Surrogate-model predictions

zinc-blende ZnS, complex formed by a Mg dopant on a Zn site and a Be interstitial (Mg_Zn–Be_i) by ML-hybrid DFT (HSE06) => pair binding energy (Mg_Zn[0] + Be_i[0] → (Mg_Zn–Be_i)[0], > 0 is attractive) 0.17 eV
antiferrodistortive STO, complex formed by an As dopant on an O site and a F dopant on an O site (As_O–F_O) by estimated hybrid DFT (HSE06) => pair binding energy (As_O[+3] + F_O[+1] → (As_O–F_O)[+4], > 0 is attractive) 0.02 eV
beta-silicon nitride, complex formed by a Sn dopant on a Si site and a Na interstitial (Sn_Si–Na_i) by ML-estimated hybrid DFT (HSE06) => pair binding energy (Sn_Si[-2] + Na_i[-1] → (Sn_Si–Na_i)[-3], > 0 is attractive) 0.3 eV
wurtzite aluminum nitride (P6_3mc, #186), complex formed by a Li dopant on an Al site and a Mn dopant on an Al site (Li_Al–Mn_Al) by estimated hybrid DFT (HSE06) => pair binding energy (Li_Al[0] + Mn_Al[+1] → (Li_Al–Mn_Al)[+1], > 0 is attractive) 1.03 eV
α-quartz GeO2 (P3121), Na on Ge's site next to Ti on Ge's site by ML-estimated hybrid DFT (HSE06) => pair binding energy (Na_Ge[+1] + Ti_Ge[0] → (Na_Ge–Ti_Ge)[+1], > 0 is attractive) 0.85 eV
β-gallium(III) oxide, complex formed by a Li dopant on a Ga site and a N interstitial (Li_Ga–N_i) by ML-hybrid DFT (HSE06) => pair binding energy (n-type limit, E_F = E_c, > 0 is attractive) -0.57 eV
monoclinic zirconium dioxide, complex formed by a W dopant on a Zr site and a C interstitial (W_Zr–C_i) by ML-predicted hybrid DFT (HSE06) => pair binding energy (W_Zr[+1] + C_i[+1] → (W_Zr–C_i)[+2], > 0 is attractive) 0.98 eV
alpha-gallium nitride, complex formed by a Cu dopant on a Ga site and a H interstitial (Cu_Ga–H_i) by ML-estimated hybrid DFT (HSE06) => pair binding energy (Cu_Ga[-2] + H_i[+1] → (Cu_Ga–H_i)[-1], > 0 is attractive) 2.21 eV
monoclinic hafnia (P2_1/c, #14), complex formed by a Sn dopant on a Hf site and a Fe interstitial (Sn_Hf–Fe_i) by surrogate hybrid DFT (HSE06) => pair binding energy (Sn_Hf[0] + Fe_i[+2] → (Sn_Hf–Fe_i)[+2], > 0 is attractive) 0.23 eV
diamond (carbon), complex formed by a substitutional Cl atom and a substitutional N atom (Cl_C–N_C) by ML-hybrid DFT (HSE06) => pair binding energy (neutral pair from neutral constituents, > 0 is attractive) 3.9 eV
cubic boron nitride (BN) (F-43m, #216), complex formed by a C dopant on a B site and a Na interstitial (C_B–Na_i) by surrogate hybrid DFT (HSE06) => pair binding energy (C_B[-1] + Na_i[0] + e⁻ → (C_B–Na_i)[-2], > 0 is attractive) 2.13 eV
corundum (aluminum oxide), complex formed by an In dopant on an Al site and an Y dopant on an Al site (In_Al–Y_Al) by ML-estimated hybrid DFT (HSE06) => pair binding energy (In_Al[0] + Y_Al[0] → (In_Al–Y_Al)[0], > 0 is attractive) 0.05 eV
diamond cubic silicon, complex formed by a F interstitial and a Li interstitial (F_i–Li_i) by estimated hybrid DFT (HSE06) => pair binding energy (F_i[+1] + Li_i[+1] → (F_i–Li_i)[+2], > 0 is attractive) -0.14 eV
hafnon (hafnium silicate), complex formed by a K interstitial and a Na interstitial (K_i–Na_i) by estimated hybrid DFT (HSE06) => pair binding energy (K_i[-1] + Na_i[+1] → (K_i–Na_i)[0], > 0 is attractive) 1.18 eV
HfZrO4 (Pc), In on Zr's site next to Mg on Zr's site, an ordered alloy by ML-estimated hybrid DFT (HSE06) => pair binding energy (In_Zr[-1] + Mg_Zr[-2] → (In_Zr–Mg_Zr)[-3], > 0 is attractive) -0.22 eV
4H-SiC (P63mc), B on C's site next to S on Si's site by surrogate hybrid DFT (HSE06) => pair binding energy (B_C[-1] + S_Si[0] → (B_C–S_Si)[-1], > 0 is attractive) 1 eV